Estimates from a network trained on simulations for materials that may not exist.

At the ML-r2SCAN+rVV10 level, InGa3N4(010) [wurtzite (11-20)]/V2O5(001) (remark: this method failed a lab check) shows a work of separation of 0.58 J/m2.

According to ML-r2SCAN+rVV10, MoN(11-20)/Cu2SiS3(010) (remark: this method failed a lab check) has a work of separation of 2.02 J/m2.

According to ML-r2SCAN+rVV10, Au(110)/SrMnO3(111) (remark: this method failed a lab check) has a work of separation of 1.47 J/m2.

According to ML-r2SCAN+rVV10, SmSI(0001)/Bi2Te3(0001) (remark: this method failed a lab check) has a work of separation of 0.19 J/m2.

According to ML-r2SCAN+rVV10, Co2B(101)/tetragonal BaTiO3(110) (remark: this method failed a lab check) has a work of separation of 1.55 J/m2.

At the ML-r2SCAN+rVV10 level, Pt3Te4(0001)/BaH2(100) (remark: this method failed a lab check) shows a work of separation of 0.46 J/m2.

According to ML-r2SCAN+rVV10, P6/mmm YSi2(10-10) on Fm-3m PbS(100), fit 2 (remark: this method failed a lab check) has a work of separation of 0.63 J/m2.

According to ML-r2SCAN+rVV10, MgTe2(100)/AlGaAs2(001) [zincblende (100)] (remark: this method failed a lab check) has a work of separation of 0.57 J/m2.

At the ML-r2SCAN+rVV10 level, Fm-3m LiBr(100) on P-62m TaN(10-11) (remark: this method failed a lab check) shows a work of separation of 0.76 J/m2.

At the ML-r2SCAN+rVV10 level, Pbam Ru5Si3(010) on Fdd2 PdF4(110) (remark: this method failed a lab check) shows a work of separation of 4.08 J/m2.

According to ML-r2SCAN+rVV10, RuO2(110)/CaO(100) (remark: this method failed a lab check) has a work of separation of 0.77 J/m2.

At the ML-r2SCAN+rVV10 level, Ta(100)/BaHCl(001) (remark: this method failed a lab check) shows a work of separation of 0.66 J/m2.

At the ML-r2SCAN+rVV10 level, Sr2Nb5O9(001)/LaLuO3(100) (remark: this method failed a lab check) shows a work of separation of 1.59 J/m2.

At the ML-r2SCAN+rVV10 level, Cu(110)/Mg2Si(110) (remark: this method failed a lab check) shows a work of separation of 2.33 J/m2.

At the ML-r2SCAN+rVV10 level, CoSn(10-10)/SrTiO3(100), lattice match 4 (remark: this method failed a lab check) shows a work of separation of 1.42 J/m2.

At the ML-r2SCAN+rVV10 level, Fm-3m SrF2(111) on F-43m GaN(100) (remark: this method failed a lab check) shows a work of separation of 1.23 J/m2.

According to ML-r2SCAN+rVV10, BiOI(001)/BaMg2Bi2(0001), lattice match 2 (remark: this method failed a lab check) has a work of separation of 0.29 J/m2.

At the ML-r2SCAN+rVV10 level, Al(111)/InGaO3(0001) (remark: this method failed a lab check) shows a work of separation of 1.80 J/m2.

According to ML-r2SCAN+rVV10, hexagonal BN(0001)/BaO(100) (remark: this method failed a lab check) has a work of separation of 0.34 J/m2.

According to ML-r2SCAN+rVV10, RbErO2(10-14)/LaOS(111) (remark: this method failed a lab check) has a work of separation of 0.84 J/m2.

At the ML-r2SCAN+rVV10 level, LiBr(110)/Cs2Se3(110) (remark: this method failed a lab check) shows a work of separation of 0.26 J/m2.

At the ML-r2SCAN+rVV10 level, In(101)/Cu2WS4(001) (remark: this method failed a lab check) shows a work of separation of 0.37 J/m2.

At the ML-r2SCAN+rVV10 level, Pca21 ZrO2(110) on Fddd Ag2SeO4(011) (remark: this method failed a lab check) shows a work of separation of 1.44 J/m2.

According to ML-r2SCAN+rVV10, SrO(100)/WN(0001), lattice match 2 (remark: this method failed a lab check) has a work of separation of 1.88 J/m2.